Surrogate-model predictions

[estimated r²SCAN+rVV10] R-3c Zr3O(0001)/Cmc21 Mg2PN3(100) interface (remark: this method failed a lab check: work of separation): work of separation = 1.9 J/m²
[estimated r²SCAN+rVV10] P6222 NbSi2(10-10) on P-6m2 WN(10-10): work of separation = 2.27 J/m²